The numbers that follow are not calculations or measurements: all are machine-learned estimates of what the specified method would give. Some random noise has been added.

For an overlayer of CuZn(110) on rock salt-type TaN(001) with 12.1 atoms of S per square nanometre at the buried interface (remark: not checked against measurements), the relaxed separation energy per unit area at the estimated r2SCAN level of theory is about 0.4 J/m2.
For a system consisting of an overlayer of Fe(110) on WO3(001) (monoclinic tungsten trioxide structure) with 3.7 atoms of N per square nanometre at the buried interface (remark: not checked against measurements), the estimated r2SCAN work of separation (relaxed separated slabs minus the joined interface, per unit area, with the impurity on its preferred side) is about 1.7 J/m².
In estimated r2SCAN+rVV10, the interfacial work of separation associated with a film of Ni(111) on β-silicon nitride-type Si3N4(0001) with 4.0e14 F atoms per square centimetre at the interface (remark: this method failed its lab check) is 1.03 J/m2.
Next is the Ag(111)/TiN(001) (rock salt structure) interface after the addition of S at a coverage of 1/3 ML (remark: not checked against measurements), where estimated r2SCAN puts the work of separation (relaxed separated slabs minus the joined interface, per unit area, with the impurity on its preferred side) at 1.03 J/m².
When Co(0001) in contact with tetragonal zirconia-type ZrO2(101) across an interface containing 1.3e15 atoms/cm² of F (remark: this method failed a lab check: a work of adhesion's change between two substrates) is treated with estimated r2SCAN+rVV10, the relaxed work of adhesion is about 1.16 J/m2.
Applied to the Ag(001)-on-In2O3(0001) (corundum structure) interface carrying Al at a dose of 7.6e14 cm^-2 (remark: not checked against measurements), estimated r2SCAN gives the interfacial work of separation as 1.45 J/m².
What does estimated r2SCAN+rVV10 give for the relaxed work of separation (cost per unit area of detaching the film, with the impurity on the more favourable face) of the Ag(001)/HfC(001) (rock salt structure) interface after the addition of 5.6 atoms of B per square nanometre (remark: this method has passed no lab check, and failed one on pairs that react)? about 2.30 J/m².
The estimated r2SCAN+rVV10 number for the interfacial work of separation (both surfaces relaxed, impurity retained by the one that binds it more strongly) of Ca(001) deposited over F at a dose of 2.7e14 cm^-2 on ReB2(11-20) (rhenium diboride structure) (remark: this method has passed no lab check, and failed one on pairs that react) is 2.8 J/m2.
The interfacial work of separation (both surfaces relaxed, impurity retained by the one that binds it more strongly) for the Au(111)/rock salt-type NbC(110) junction incorporating 12.1 atoms of Cl per square nanometre (remark: not checked against measurements), according to estimated r2SCAN, is 0.7 J/m².
For the Nb(110)/lithium niobate-type LiTaO3(10-10) interface with 12.1 atoms of B per square nanometre (remark: this method failed a lab check: a work of adhesion's change between two substrates), the relaxed work of separation (cost per unit area of detaching the film, with the impurity on the more favourable face) expected from estimated r2SCAN+rVV10 is 1.7 J/m2.
The estimated r2SCAN+rVV10 relaxed work of adhesion for the Mo(110)/Si-ended CoSi(111) (FeSi structure) stack with O impurities at 4.0e14 cm⁻² between the layers (remark: this method has passed no lab check, and failed one on pairs that react) is about 3.1 J/m².
